Estimates, from a fitted model

# ML-estimated Debye temperature θ_D [K]; ML-estimated heat conductivity [W/(m K)]
Ba0.85Sr0.15Pb3 | 130 9
Ce3(B3Ru4)2 (Fmmm) | 347 16
YBi2Cu2S2O4 | 259 1.4
Ru7Ge3 (P63mc) | 369 5.5
GaHfPt2 | 204 10
Ba7In4As9 | 207 1.0
CdCuP | 269 2.6
Ti0.89Mn2.11 | 457 9
La0.04NbHfZr0.96TiV | 204 12
Gd6RuO2 | 218 2.5
YRh6Si6 | 481 16
Na0.29Ca0.71Cu3Ru4O12 | 521 5.9
YPdSn | 271 16
Co0.25SiB2W4.75 | 437 20
Nb2Ir | 328 12
LaGa2Pt3 | 292 28
Pt4Sb5.9Sn6.1 | 233 12
CdBS3 | 253 1.9
Yb0.05Ta0.95 | 250 25
TlLuPt4 | 216 9
MnP0.4As0.6 | 372 7.3
LaErCo4 | 236 11
Mn2Ru0.15Ir5B2 | 303 10
TaIZr | 200 4.7